Properties predicted by machine learning for real and hypothetical materials (not simulated directly).

compound  space group  method  largest shear thickness coupling k2 [%]
Y₃Sn₆N₁₁ (yttrium tin nitride)  No. 100  ML-DFT-r2SCAN  2
CaZnS₂ (calcium zinc sulfide)  No. 26  ML-DFT-r2SCAN  21
In₂Fe₂GeS₈  No. 36  ML-DFT-r2SCAN  1
SrMg₂BiSb (strontium magnesium bismuth antimonide)  No. 156  ML-r2SCAN+rVV10 and r2SCAN  0
Y5S2O12  Pmn21  ML-r2SCAN+U and HSE06  3
Li2SnF6  P321  ML-DFT-r2SCAN  1
BaCa₂Co₃Ge₃O₁₂  No. 91  ML-r2SCAN+U and HSE06  0
Tb₃MnSnS₇ (terbium manganese tin sulfide)  No. 173  ML-DFT-r2SCAN  5
Be₂GeSiAs₄  No. 82  ML-DFT-r2SCAN  0
RhPS  No. 29  ML-DFT-r2SCAN  0
SrLaPTe  R3m  ML-r2SCAN+rVV10 and r2SCAN  0
Zr₂Au₂GaBi intermetallic  No. 1  ML-DFT-r2SCAN  1
Cd₃BeTe₄ (cadmium beryllium telluride)  No. 121  ML-r2SCAN+rVV10 and r2SCAN  0
Mg₄B₆O₁₂Se  No. 1  ML-DFT-r2SCAN  5
Li₈N₂Po  No. 109  ML-DFT-r2SCAN  3
ZnBeO₂ (zinc beryllium oxide)  No. 122  ML-DFT-r2SCAN  4
BeCdSiGeAs4  P1  ML-DFT-r2SCAN  0
CaLaAsTe  No. 160  ML-r2SCAN+rVV10 and r2SCAN  0
BeFeRh₂W₃O₁₀  No. 29  ML-PBEsol+U  1
Na₂WTeO₇  No. 40  ML-DFT-r2SCAN  3
MgGa₄P₄S  No. 160  ML-DFT-r2SCAN  0
Y₃CuSiS₇  No. 173  ML-DFT-r2SCAN  20
LaRhTe (lanthanum rhodium telluride)  No. 216  ML-DFT-r2SCAN  1
HgGa4P4S  R3m  ML-DFT-r2SCAN  1
K₂Mo₃S₁₃ (potassium molybdenum sulfide)  No. 157  ML-DFT-r2SCAN  3
EuHgSnS₄ (europium mercury tin sulfide)  No. 40  ML-PBEsol+U  2
Sr₂MnZr₂O₇ (strontium manganese zirconium oxide)  No. 113  ML-r2SCAN+U and HSE06  1
Be₃Mn₄Si₃O₁₂Se  No. 218  ML-r2SCAN+U and HSE06  1
GeS  Pmn21  ML-r2SCAN+rVV10 and r2SCAN  4
BaGe₂As₂  No. 105  ML-r2SCAN+rVV10 and r2SCAN  0
BaMg₂Ti₂O₇ (barium magnesium titanium oxide)  No. 44  ML-DFT-r2SCAN  28
SrSb₃Fe₃TiO₁₂  No. 8  ML-r2SCAN+U and HSE06  14